Values estimated by a neural network for materials that may not exist (not calculations)

Within ML-r²SCAN, Sb3As8Pd4Rh (P-31m) is found to have a longitudinal sound speed of 4.60 km/s.